Machine-learning estimates for possibly hypothetical materials:

Crystal  Symmetry  Case  Theory  Remark  Result
CaLaP₂  Amm2  (101)-oriented surface  ML-r2SCAN  -  surface energy 0.83 J/m²
TbCrO₄F  P2₁/c  T/K = 300  ML-r2SCAN  -  isotopically pure lattice thermal conductivity 2.28 W/(m K)
amorphous Sb92Mg8 oxynitride with 15% N  -  -  ML-r2SCAN  a learned potential made the glass  formation energy -1.54 eV/atom
MgCdTe₂  I4̄2d  Cdᵢ center, growth conditions giving the lowest defect formation energy  ML-r2SCAN+rVV10 with HSE06 band edges  further charges may be stable  formation energy with Fermi level in mid gap 1.50 eV
BeCoAlO4  Pnma  -  ML-r2SCAN+U  -  mean electron effective mass 2.22 electron masses
glassy antimony-sulfur (26 at.% Sb and 74 at.% S)  -  -  ML-r2SCAN+D3  a learned potential made the glass  formation energy -0.07 eV/atom
hexagonal BeO(112̄0) with a cubic SrTl(111) overlayer  -  -  ML-r2SCAN+rVV10 with HSE06 band edges  this method failed a lab check  electron barrier 3.99 eV
Ba2YS3F  P4/nmm  -  ML-r2SCAN  -  shear modulus 25.5 GPa
Ru₁₅O₃₂  R3̄  -  ML-HSE06  -  formation energy -0.97 eV per atom
CuAu(101)/Nb₂O₅(111) (B-type pentoxide structure)  -  -  ML-r2SCAN+rVV10 with HSE06 band edges  -  electron barrier 0.66 eV
film of monoclinic Lu₂SiO₅(101̄) on monoclinic Ba₃P₁₄(101̄)  -  -  ML-r2SCAN+rVV10 with HSE06 band edges  -  valence offset (film less substrate) -2.54 eV
Pt3Pd4Be  I4/mmm  -  ML-r2SCAN  -  predicted band gap 0.00 eV
BaₓCa₁₋ₓHfO₃ (x = 0.5)/NaTaO₃ heterojunction on BiScO₃(001)  -  -  an ML model of a dielectric-dependent hybrid+SOC  this method failed a lab check  electron barrier from the first layer into the second -1.66 eV
AlₓGa₁₋ₓAs (x = 0.4375)/In₀.₃₁₂₅Al₀.₁₂₅Ga₀.₅₆₂₅As heterojunction on GaAs(110)  -  -  ML-HSE06+SOC  this method failed a lab check  electron barrier from the first layer into the second -0.45 eV
C₆H₉La₇O₃  P1̄  -  ML-HSE06  -  predicted band gap 2.58 eV
RuZr3O8  R-3m  neutral O vacancy, O-rich  ML-r2SCAN  -  formation energy 3.78 eV
Ba₅Cu₂In  I4/mcm  (001)-oriented surface  ML-r2SCAN  -  work function 2.87 eV
InClF₂  C2/m  (001)-oriented surface  ML-r2SCAN+rVV10  -  ionization potential 8.84 eV
Rh(111)/1L ZrS₃  -  -  ML-r2SCAN+rVV10  -  unrelaxed work of separation 2.56 J/m²
Tl₂ThSnSe₄  P2/m  -  ML-HSE06  -  predicted band gap 1.15 eV
rhombohedral HgIn(011̄2) on top of cubic Gd₃Ga₅O₁₂(110)  -  -  ML-r2SCAN+rVV10  this method failed a lab check  work of separation 1.39 J/m²
La₆TeO₁₂  R3̄  (213̄1)-oriented surface  ML-r2SCAN  -  surface energy 0.86 J/m²
glassy In₂₈.₂Ge₅.₈Sn₂.₇Zn₁.₉O₆₁.₃  -  -  ML-r2SCAN  a learned potential made the glass  static dielectric constant 15.0
Hf₂V₃Al₂  C2/m  -  ML-r2SCAN  -  predicted band gap 0.00 eV
Na3VS4  P-421c  (211) surface  ML-r2SCAN  -  surface energy 0.31 J/m²
ZrAs/AlN(101̄0) Schottky junction  -  -  ML-r2SCAN with HSE06 band edges  this method failed a lab check  electron barrier 2.40 eV
SnZr2Ru  Immm  -  ML-r2SCAN  -  predicted band gap 0.00 eV
Ga₃Al₂Sn₂  Immm  -  ML-PBEsol+SOC  -  resistivity at 300 K 11.9 μΩ cm
Ba3Sn on amorphous HfO2  -  -  ML-r2SCAN  a learned potential made the glass; this method failed a lab check  effective work function 3.22 eV
Sc₂Te₃  Fddd  Mn(Sc) center  an ML model of the study of a defect (r2SCAN, against HSE06's band edges)  further charges may be stable  defect's formation energy in mid-gap, under the growth that favours it 0.16 eV
NaBa₃BiS₃  I4̄3m  (100)-oriented surface  ML-r2SCAN  -  ionization potential 3.37 eV
film of hexagonal AlN(101̄0) on orthorhombic SrSnO₃(010)  -  -  ML-r2SCAN+rVV10 with HSE06 band edges  -  valence offset (film less substrate) 0.98 eV